Estimates from a network trained on simulations

HfCrAgS<sub>4</sub> in Imma, No. 74 by ML-r²SCAN → mean electron effective mass 0.54 electron masses